{"formula": "Lu₀.₈₁Al₀.₁₉O₀.₄N₀.₇₄ glass", "xc": "ML-r2SCAN+rVV10", "remark": "a learned potential made the glass", "density ρ [g/cm³]": 8.81}
{"formula": "Se₄₃Ba₄₁Te₉Sb₇ glass", "xc": "ML-r2SCAN+rVV10", "remark": "a learned potential made the glass", "density ρ [g/cm³]": 5.22}
{"formula": "amorphous Te90Hf10 oxide", "xc": "ML-r2SCAN+rVV10", "remark": "a learned potential made the glass", "density ρ [g/cm³]": 5.85}
{"formula": "amorphous As2S98", "xc": "ML-r2SCAN+rVV10", "remark": "a learned potential made the glass", "density ρ [g/cm³]": 2.08}
{"formula": "La₂O₃-BaO-TiO₂ glass (29.5 mol% TiO₂ and 28.2 mol% La₂O₃, balance BaO)", "xc": "ML-r2SCAN+rVV10", "remark": "a learned potential made the glass", "density ρ [g/cm³]": 5.45}
{"formula": "amorphous Mg69B17Al14 oxynitride with 41% N", "xc": "ML-r2SCAN+rVV10", "remark": "a learned potential made the glass", "density ρ [g/cm³]": 2.75}
{"formula": "glassy Ta₆₄Ge₂₅As₈Ag₃", "xc": "ML-r2SCAN+rVV10", "remark": "a learned potential made the glass", "density ρ [g/cm³]": 13.54}
{"formula": "glassy Co₅₀Nb₂₀Mg₁₈Cu₁₂", "xc": "ML-r²SCAN", "remark": "a learned potential made the glass", "density ρ [g/cm³]": 7.22}
{"formula": "Te₄₄S₂₈Ca₂₄Ge₄ glass", "xc": "ML-r2SCAN+rVV10", "remark": "a learned potential made the glass", "density ρ [g/cm³]": 4.43}
{"formula": "Se₈₄Ge₁₁Si₅ glass", "xc": "ML-r2SCAN+rVV10", "remark": "a learned potential made the glass", "density ρ [g/cm³]": 4.05}
{"formula": "TiO₂-Nb₂O₅ glass (25 mol% Nb₂O₅, balance TiO₂)", "xc": "ML-r2SCAN+rVV10", "remark": "a learned potential made the glass", "density ρ [g/cm³]": 4.20}
{"formula": "In₂O₃-MgO-WO₃ glass (31.7 mol% MgO and 24.5 mol% WO₃, balance In₂O₃)", "xc": "ML-r2SCAN+rVV10", "remark": "a learned potential made the glass", "density ρ [g/cm³]": 6.44}
{"formula": "Nb₂O₅-doped HfO₂ glass (7 mol% Nb₂O₅)", "xc": "ML-r2SCAN+rVV10", "remark": "a learned potential made the glass", "density ρ [g/cm³]": 8.83}
{"formula": "Te₆₁Si₃₁In₈ glass", "xc": "ML-r2SCAN+rVV10", "remark": "a learned potential made the glass", "density ρ [g/cm³]": 4.51}
{"formula": "amorphous Ta58B42 oxide", "xc": "ML-r2SCAN+rVV10", "remark": "a learned potential made the glass", "density ρ [g/cm³]": 5.69}
{"formula": "Si₀.₅₅B₀.₄₅O₀.₂₄N₁.₀₂ glass", "xc": "ML-r2SCAN+rVV10", "remark": "a learned potential made the glass", "density ρ [g/cm³]": 2.65}